La2Zr4Fe5Sb2IrOs (space group P4/nmm, tetragonal)
functional: ML-r²SCAN
volume: 19 Å³ per atom

Ag2CdTiS4 (space group Pmn2_1, orthorhombic)
functional: ML-HSE
volume: 23 Å³ per atom

Fm-3m KBr(100) covered by R-3c AlF3(10-14), fit 2
functional: ML-r2SCAN+rVV10
interface dipole Δ: 2.5 eV

Nb14RhPt (space group Cmmm, orthorhombic)
functional: ML-r²SCAN
absorption cross section per unit volume of a small sphere in water from 400 to 700 nm: 12 μm²/μm³